Estimates, from a fitted model

For each compound: ML-estimated average volume per atom [Å^3]; ML-estimated enthalpy of formation from the elements [eV atom⁻¹]; ML-estimated bulk modulus K [gigapascals]
CsGdTe2, 39.6, -1.60, 27
IS2, 31.2, 0.01, 11
K2CaH2Se2O9, 14.17, -1.63, 35
Na3MgAsCO7, 12.05, -2.11, 58
Sb2TeI14, 43.1, -0.18, 10
CsSi6AgH6O4, 15.96, -0.83, 23
NaLu(WO4)2, 12.21, -2.66, 120
Rb2NaVCl6, 26.3, -2.00, 22
NaZn4H18S16SeCl, 16.63, -0.46, 19
bromosilane, 17.14, -0.28, 7.6
Rb2PS5O, 26.7, -1.03, 14
CaEu2Sn3S10, 23.0, -1.26, 55
C6H15Sb2ON3, 10.84, -0.07, 11
indium arsenate, 12.81, -1.69, 90
lithium gadolinium tetraphosphate, 12.40, -2.80, 68
Ho6V23, 16.99, 0.01, 100
Sr7Dy6Ni3Ge2O23, 13.46, -3.02, 130
Sr6Cu3B6W2O24, 12.44, -2.63, 90
K2GaCoCl7 (space group C2/c), 26.4, -1.65, 17
NaCo2H3Se2O8, 11.42, -1.19, 48
K0.97Tl0.03Pb2Cl5, 27.7, -1.49, 20
Sr6Fe3Sn2Mo3O22, 12.93, -2.48, 120
Na2Tb3Ag6Au, 21.8, -0.28, 60
AgCuHgSiS4, 20.6, -0.46, 71
Yb3IO4, 16.53, -3.31, 90
Sc3As22, 21.6, -0.31, 53
Na9C10Br2N2O, 16.74, -0.47, 28
K4Zr3Se14, 28.1, -1.15, 25
NaSm5Zn4Se12, 24.0, -1.60, 53
TaCd0.04Fe1.1Te3, 24.9, -0.31, 35
LaBaO3, 18.12, -3.21, 90
Ge6S7Cl10, 27.8, -0.77, 11